Estimates, from a fitted model

Columns: ML-estimated highest phonon frequency [cm⁻¹]; ML-estimated formation enthalpy per atom [eV/atom]; ML-estimated volume per atom V₀ [Å³]; ML-estimated hardness [gigapascals]
Na₄Ti₅Te₁₂ [P3, #143] 278, -0.9, 28.1, 1.32
NbCrMoO₇ 973, -2.4, 14.51, 6.8
CsFeBV₃O₁₁ 1181, -2.3, 14.58, 5.8
CFY 1260, -2.2, 13.86, 6.6
Mg₂NiTeO₆ 739, -2.1, 10.34, 8.4
Cu₂Cd₀.₉Zn₀.₁GeS₄ 392, -0.53, 19.83, 3.24
Sr₂Mn₂Ag₃C₃O₉ 1292, -1.7, 13.70, 2.97
ZnTe₂Br 206, -0.49, 31.1, 0.95